Estimated by a model fitted to DFT

Calculations on a film of cubic Ta(110) on rhombohedral Pt₃Te₄(0001) with ML-r2SCAN+rVV10 yield a work of separation of 2.22 J/m2.
With ML-r2SCAN+rVV10, we obtain for Ba(110) on LaScO3(100) (orthorhombic perovskite structure) (remark: this method failed a lab check: a work of adhesion's change between two substrates) a work of separation of 0.84 J/m2.
Calculations on the Pt(001)/orthorhombic perovskite-structured NaTaO₃(010) interface with ML-r2SCAN+rVV10 (remark: this method failed a lab check: a work of adhesion's change between two substrates) yield a work of separation of 0.98 J/m2.
Calculations on a film of tetragonal Gd₂BiO₂(101) on tetragonal In(110) with ML-r2SCAN+rVV10 yield a work of separation of 0.86 J/m2.
With ML-r2SCAN+rVV10, we obtain for Im-3m Ta(110) on I41md NbAs(001) a work of separation of 4.97 J/m2.
With ML-r2SCAN+rVV10, we obtain for a film of monoclinic TaSb₂(201̄) on monoclinic SrGa₄O₇(100) (remark: this method failed a lab check: work of separation) a work of separation of 1.07 J/m2.
With ML-r2SCAN+rVV10, we obtain for Fm-3m CoSi2(110) on Fm-3m Pd(111) a work of separation of 4.4 J/m2.
Calculations on a film of W(110) [Im3̄m] on monoclinic NdB₃O₆(101̄) with ML-r2SCAN+rVV10 (remark: this method failed a lab check: work of separation) yield a work of separation of 1.39 J/m2.